In place of calculations or measurements, all entries below give a machine-learned model's estimate of what the named method would yield. Some random noise has been added.

The pair binding energy (isolated defects minus complex) for neutral pair from neutral constituents for Sb_Si–Al_Si in zinc-blende Si₀.₅Ge₀.₅ (alloy with ordered site occupancy), according to ML-HSE06, is about 1.3 eV.
If ML-HSE06 is used for diamond cubic Si (Fd-3m) containing one Pt atom in an interstitial position attached to the vacancy-centred BiV cluster, the resulting trap binding energy (last interstitial only, all species neutral, positive if trapped) is 3.6 eV.
Within ML-HSE06, the stepwise interstitial binding energy for the defect in diamond cubic Si (Fd-3m) made by adding interstitial C to a vacancy decorated with four In on adjacent substitutional sites (remark: all defects neutral) comes to 1.7 eV.
The table lists the ML-HSE06 binding energy (positive if they attract) (between neutral defects) for the boron-boron pair (B_Si–B_Si) in zinc blende Si0.5Ge0.5 (an ordered alloy) as 0.3 eV.
The predicted trap binding energy (last interstitial only, all species neutral, positive if trapped) for a single B interstitial bound to the vacancy-centred Bi3V cluster in silicon-I, using ML-HSE06, is about 3.7 eV.
We consider Bi(Ge)-Se(Ge) in zincblende SiGe (chemically ordered alloy), for which the ML-HSE06 binding energy of the complex (positive means attraction) for neutral defects is 0.48 eV.
The table lists the ML-HSE06 binding energy (positive if they attract) (between neutral defects) for the zinc–copper complex (Zn_{i}–Cu_{Ge}) in zinc-blende SiGe (alloy in an ordered configuration) as 2.03 eV.
ML-HSE06 Eb for neutral defects (> 0 is attractive) for interstitial Pt complexed with interstitial Ta in zinc-blende Si0.5Ge0.5 (F-43m, atomically ordered alloy): about 1.2 eV.
The ML-HSE06 value of the pairing energy (positive if bound) for neutral defects for As on Ge's site next to Ca on Ge's site in zinc-blende SiGe (F-43m, an ordered alloy) is about 1.6 eV.
